formula  symmetry  case  method  remark  result
MgMnO4Si(11-20) slab  R-3  -  ML-r²SCAN+U  -  ionisation energy 5.5 eV
cubic NbN (100)/t-HfO2 (001) interface  -  -  ML-r²SCAN+rVV10 with HSE06 band edges  this method failed a lab check  φ_Bn 1.5 eV
BeS  F-43m  at 300 K  ML-r²SCAN  -  isotope-pure lattice thermal conductivity (LTC) 173 W/m-K
Ca5Ga2O8  C2/m  -  ML-PBE0  -  estimated electronic band gap 5.5 eV
monolayer MoSSe (S side down) supported on Sn (100)  -  -  ML-r²SCAN+rVV10 with HSE06 band edges  this method failed a lab check  φ_Bn 0.3 eV
Cs3Er6Cd3In3CoBr22  R3  -  ML-r²SCAN+rVV10 and HSE06  -  electronic part of the relative permittivity (ε_el) 4.1
BaZnOS (110)/GaF3 (01-12)  -  -  ML-r²SCAN+rVV10 with HSE06 band edges  -  valence band step from the substrate to the film 5.6 eV
FeGa6SbSe9  I-4  -  ML-r²SCAN  -  effective mass of electrons 5 mₑ
H3In3O15Se2Te  Imm2  -  ML-HSE06  -  estimated electronic band gap 4.0 eV
β-Al1.5Ga0.5O3/β-Al1.25In0.25Ga0.5O3 on β-Al0.75Ga1.25O3(001)  -  -  an ML model of a dielectric-dependent hybrid with spin–orbit coupling  this method failed a lab check  valence band step from the second layer to the first layer -0.1 eV
AlAs4Ga3(101) slab  I-42d  from the bulk band edges  ML-r²SCAN  -  ionisation energy 5.1 eV
Zn0.8125Cd0.1875S/In0.25Al0.75As0.8125P0.1875 on Zn0.6875Cd0.3125Se(110)  -  -  ML-HSE06 with spin–orbit coupling  this method failed a lab check  valence band step from the second layer to the first layer -1.0 eV
a-Hf-Zr-O-N (cation ratio Hf:Zr = 90:10, N/(N+O) = 0.07)  -  -  ML-r²SCAN+rVV10  a learned potential made the glass  formation energy per atom (E_form) -3.6 eV atom⁻¹
Hf3LiRh3Sn5Zr  Pbcm  -  ML-r²SCAN  -  formation energy -0.7 eV atom⁻¹
crystalline MoNi on amorphous Al2O3  -  -  ML-r²SCAN  a learned potential made the glass  unrelaxed interfacial separation energy per unit area 2.3 J/m2
Bi7Ni3Pr2S3  F-43m  -  ML-r²SCAN  without LO-TO splitting  maximum zone-center phonon frequency (no LO-TO splitting) 291 1/cm
Au2Zn5(10-2) slab  C2/c  -  ML-r²SCAN  -  γ_surf 0.8 J/m2
amorphous La68S32 oxide  -  -  ML-r²SCAN  a learned potential made the glass  formation energy per atom (ΔE_f) -3.2 eV atom⁻¹
Ge2LaMnNb  I-4m2  Mn and Ge on each other's sites, charge: 0  ML-r²SCAN  -  energy required to interchange two atoms on nearby lattice sites 1.7 eV
GaPd3S4  Pm-3n  -  ML-r²SCAN  -  ω_p 2.4 eV
crystalline Al3Mo/a-HfSiO4 interface  -  -  ML-r²SCAN  a learned potential made the glass; this method failed a lab check  effective work function 4.0 eV
Hf  P63/mmc  dilute Mn solute  ML-r²SCAN  -  solution energy relative to the elemental solute 0.4 eV
Ba17Ge8N22(21-31) slab  R-3  from the bulk band edges  ML-r²SCAN  -  ionisation energy 2.3 eV
monolayer WSSe (Se side down) supported on NbSe2  -  -  ML-r²SCAN+rVV10  -  unrelaxed separation energy per unit area 0.3 J/m2